## Nb (110)/Si-terminated Mo5Si3 (110) interface
ML-r2SCAN+rVV10 results
interfacial separation: 1.8 Å

## LaCdBi3 (Pmn21)
ML-r2SCAN+rVV10 results
wavelength of the reflectance dip: 505 nm

## PdCaSb (P63/mmc)
ML-r2SCAN+rVV10 results
Young's modulus: 71 GPa

## Cd3ZnCaO5 (Pmc21)
ML-r2SCAN results
phonon contribution to the Helmholtz free energy (T = 200 K): 33 meV per atom

## Yb2Sn2OF6 (P42/nmc)
ML-r2SCAN results
optical reflectivity R at 450 nm: 15 %

## Fd-3m PrMg2(100) on F-43m SiC(100), fit 2
ML-r2SCAN+rVV10 results
shortest interfacial contact distance: 2.2 Å

## Sc2CeRb3Te6 (Ccc2)
ML-r2SCAN+rVV10 and r2SCAN results
I_IR of the strongest band: 743 km/mol

## Au2Ni4Y (Cm)
ML-r2SCAN results
density of states at the Fermi level with spin-orbit coupling: 0.7 per eV per atom

## In4Te3 (Pnnm)
ML-r2SCAN+rVV10 shifted to the HSE06 gap results
c-axis refractive index at 589 nm: 4.6

## V8Lu7O24 (Pm-3m)
ML-r2SCAN results
crystal density: 7.8 g/cm3

## Pt30Mo3Ga14Y3 (P4/n)
ML-r2SCAN results
lowest plasmon energy ħω_pl: 16 eV

## ruthenium tetraphosphide (P21/c)
ML-r2SCAN results
binding energy of the hole polaron: 8 meV

## holmium tetraboride (P4/mbm)
ML-r2SCAN results
resistivity × MFP, worst axis: 38 ×10⁻¹⁶ Ω m²

## Ni2Sr3O6 (R-3c), at 300 K
ML-r2SCAN+U results
frequency below which phonons contribute 50% of κ_L: 67 cm⁻¹

## AlZr3CN (P-3m1)
ML-r2SCAN results
C13: 92 GPa

## La2CaO4 (Fd-3m)
ML-r2SCAN+SOC results
E_g (r2SCAN+SOC): 4.2 eV